# ML estimates for real and hypothetical materials

Q: What does ML-r²SCAN give for Na2OH4 (#12) (at 300 K)?
A: The frequency below which phonons contribute 90% of κ_L is 178 1/cm.

Q: What does ML-r2SCAN+U give for ZnCa3F8 (#21) (at 300 K)?
A: The frequency below which phonons contribute 90% of κ_L is 193 1/cm.

Task: estimate the ML-r²SCAN result for CuHfSnO5 (P1) (at 300 K).
Answer: frequency below which phonons contribute 90% of κ_L 148 1/cm

Task: estimate the ML-r2SCAN+rVV10 result for Sr2GeSe3 (#15) (at 300 K).
Answer: frequency below which phonons contribute 90% of κ_L 118 1/cm

Task: estimate the ML-r²SCAN result for Ca6ZrWAs8 (P21/c) (at 300 K).
Answer: frequency below which phonons contribute 90% of κ_L 113 1/cm

Task: estimate the ML-r²SCAN result for RaCaGa4O8 (Imm2) (at 300 K).
Answer: frequency below which phonons contribute 90% of κ_L 206 1/cm

Q: What does ML-r²SCAN give for ordered In0.25Al0.75P (#62) (at 300 K)?
A: The frequency below which phonons contribute 90% of κ_L is 166 1/cm.

Task: estimate the ML-r²SCAN result for SrVAlO6 (#163) (at 300 K).
Answer: frequency below which phonons contribute 90% of κ_L 197 1/cm